Estimates, from a fitted model

# ML-estimated elastic stiffness constant C33 [gigapascals]
Pt0.9Pd0.1 | 320
La1.95Sr0.05CuO4 | 250
Al2SiO4 | 310
Ge0.92P0.08 | 120
VGaO4 | 170
K3RbCr2S8 | 28
N2Zn | 190
CeGa2Co2C | 220
LuNi2OsSi2 | 300
calcium fluoride hydride | 100
Al2WO6 | 490
Ti2.9Ga0.1O | 290
Gd0.04Pr0.96 | 56
copper(I) antimonide | 150
Co0.9Cu0.1 | 280
NdS1.6Se2.4V | 90